Estimates, from a fitted model

For each compound: ML-estimated thermal conductivity [W/(m K)]; ML-estimated Debye temperature [K]; ML-estimated bulk modulus K [GPa]
PrAgSe2 (praseodymium silver selenide) 0.91 212 57
LiBrO3 1.43 322 30.4
Ag3AsO3 0.68 175 46.4
LaGeFeO5 3.73 442 132
Ag17GeHo6Rb3Te21 0.364 149 33.1
BiSb0.75As0.25Se3 0.473 170 36.2
AuVSeCl2 1.03 159 31.3
Cu3NbO3.9Se0.1 1.47 298 93